This document contains no calculations or measurements, only machine-learned estimates of what each named method would give. Some random noise has been added.

Surrogate r2SCAN+rVV10 | KTaO3(110) (cubic perovskite structure) coated with Ni(111), with 0.50 ML of Cl at the boundary (remark: this method failed a lab check: a work of adhesion's change between two substrates) | relaxed work of separation (cost per unit area of detaching the film, with the impurity on the more favourable face) | 0.49 J/m²
We consider the Sr(111)/N-ended Ta2N(-12-11) (ε-Fe2N structure) boundary decorated with 13.7 C atoms per square nanometre (remark: this method has passed no lab check, and failed one on pairs that react), for which the surrogate r2SCAN+rVV10 relaxed work of separation is 2.0 J/m².
For the interfacial work of separation for ZrSiO4(100) (zircon structure) coated with Rh(111), with C at an areal density of 10.1 nm^-2 at the boundary (remark: this method failed a lab check: a work of adhesion's change between two substrates), the surrogate r2SCAN+rVV10 value is 0.4 J/m2.
For the segregation energy (negative when the best interface site is more stable than a site inside the semiconductor) for the N interstitial located at the Si(111)/Sb (arsenic type) boundary (remark: an idealized interface), the surrogate r2SCAN value is -1.3 eV.
The surrogate r2SCAN segregation energy (best interface site versus semiconductor bulk, negative values favour pile-up) for the Si_Ge substitutional defect at the boundary between Ge(001) and a film of Cr (remark: an idealized interface) is -0.6 eV.
Result for a complex of one O atom in place of a host Ge atom and the Zn_i defect at nearest-neighbour separation in SiGe, ordered as zinc blende (the real alloy is random), surrogate HSE06 level, pairing energy (isolated neutral defects minus neutral pair, positive if bound): 2.7 eV.
As for germanium with one Ru atom in an interstitial position sitting right next to the S-on-Ge substitution, the complex binding energy (sum of the two neutral formation energies minus that of the neutral pair) with surrogate HSE06 comes out at about 1.6 eV.
Turning to K(110) deposited over P at 4.00 monolayer coverage on calcium hexaboride-type LaB6(111) (remark: not checked against measurements), the surrogate r2SCAN relaxed adhesion energy (work per area to split the interface, minimized over which surface keeps the impurity) amounts to 0.81 J/m².
If you need the neutral complex binding energy for the Mg_Ge substitutional defect with the W interstitial as its nearest neighbour in SiGe, surrogate HSE06 gives 1.79 eV.
Using surrogate r2SCAN, we find that the segregation energy for the S_i defect at the ZrGe/Si(111) interface (remark: an idealized interface) is about -2.2 eV.
